# A fitted model's guesses (not first-principles results)

formula & space group & theory & solar absorptance αs (opaque) [%] \\
\hline
Zr2Ni9Sn & P4/mmm & ML-r2SCAN & 38.1 \\
Rb2YZn3F12 & R-3m & ML-r2SCAN & 83.7 \\
Sc6Ir2Rh & Immm & ML-r2SCAN & 44.7 \\
IrSn6Sb2 & P-62m & ML-r2SCAN+rVV10 & 30.1 \\
Ag4SeF4 & C2/m & ML-r2SCAN & 65.0 \\
MgAl12Zn3Ir2 & P4/mmm & ML-r2SCAN & 31.8 \\
Ca8IrGa2 & C2/m & ML-r2SCAN & 45.7 \\
Ba2IrAgN & P4/mmm & ML-r2SCAN & 51.1 \\
SrAg2GaAl & P4/nmm & ML-r2SCAN & 24.2 \\
ZrNi2Zn & Fm-3m & ML-r2SCAN & 42.2 \\
TiMg & P4/nmm & ML-r2SCAN & 36.4 \\
CuRuMn2 & P4/mmm & ML-r2SCAN & 39.8 \\